NbB2 on 3C-SiC(110); ML-DFT-r2SCAN; interface energy: 2.43 J/m²
(001) Cu₁₃Ge₂ surface [P-1]; ML-DFT-r2SCAN; specific surface energy: 1.20 J/m²
Hf15CoGe16 [Cm]; ML-DFT-PBEsol; shear elastic modulus: 62 GPa
amorphous Zn58Sn30Zr12 oxide; ML-r2SCAN+rVV10 (remark: a learned potential made the glass); Young modulus: 113 GPa
Y₂SiO₅(20-1) with a VB(010) overlayer; ML-r2SCAN+rVV10 with HSE06 band edges (remark: this method failed a lab check); n-type barrier height: 1.68 eV
Cu₂ZnSiTeS₃ [Cm], Zr on the Zn site (Zr_Zn); ML-r2SCAN with HSE06 band edges (remark: further charges may be stable); charge-state transition level (0/-) referenced to the VBM: 1.70 eV
NbNiSe₅ [Cmcm]; ML-r2SCAN+rVV10; predicted bandgap energy: 0.00 eV
MgTiGe3O9 [P-1], (10-2) surface; ML-DFT-r2SCAN; specific surface energy: 1.17 J/m²
(132) BeGaSc₂SiN₅ surface [Cc]; ML-DFT-r2SCAN; specific surface energy: 1.72 J/m²
(101) TbNiSn surface [Pnma]; ML-RPBE; Ead of S using RPBE: -2.46 eV
Sc₆Te₂C₂Se₃S₄ [C2/m]; ML-DFT-HSE06; predicted bandgap energy: 0.87 eV
(010) SrGeSe₂ surface [Pmc2₁], from the bulk band edges; ML-r2SCAN+rVV10; VBM depth below vacuum: 4.84 eV
Ag₂TiTe₃ [C2/m], neutral vacancy on the Ti sublattice (V_Ti), Ti-rich conditions; ML-DFT-r2SCAN; formation energy: 3.57 eV
(22-1) Li₂AgF₅ surface [C2/m], from the bulk band edges; ML-DFT-r2SCAN; VBM depth below vacuum: 8.54 eV
La₂FeGaO₆ [P2₁/c], O vacancy hopping, ion charge: -2, path: the easiest; ML-r2SCAN+U on a learned potential's paths; migration barrier: 0.62 eV
Pt₂Ga₃/Si(111); ML-DFT-r2SCAN; interface energy: 0.44 J/m²